Ge<sub>21</sub>H<sub>20</sub>C<sub>7</sub>O<sub>10</sub> in P-3, #147 by ML-r2SCAN+rVV10 → valence-band separation E<sub>v1</sub> − E<sub>v2</sub> 0.04 eV
TeGa2 in P21/c by ML-r2SCAN+rVV10 → valence-band separation E<sub>v1</sub> − E<sub>v2</sub> 0.04 eV
S<sub>4</sub>SiTl<sub>4</sub> in Cc, #9 by ML-r2SCAN+rVV10 → valence-band separation E<sub>v1</sub> − E<sub>v2</sub> 0.01 eV
C10H16N2In4 in P-1 by ML-r2SCAN+rVV10 → valence-band separation E<sub>v1</sub> − E<sub>v2</sub> 0.11 eV
C<sub>5</sub>H<sub>9</sub>NO<sub>2</sub> in P-1, #2 by ML-r2SCAN+rVV10 → valence-band separation E<sub>v1</sub> − E<sub>v2</sub> 0.04 eV
CdTa2O6 in P-31m by ML-r²SCAN → valence-band separation E<sub>v1</sub> − E<sub>v2</sub> 0.04 eV
AsCaO<sub>4</sub>Rb in Cmcm, #63 by ML-r²SCAN → valence-band separation E<sub>v1</sub> − E<sub>v2</sub> 0.00 eV
C<sub>4</sub>N<sub>8</sub>Na<sub>2</sub>Sr<sub>3</sub> in Fm-3m, #225 by ML-r²SCAN → valence-band separation E<sub>v1</sub> − E<sub>v2</sub> 0.00 eV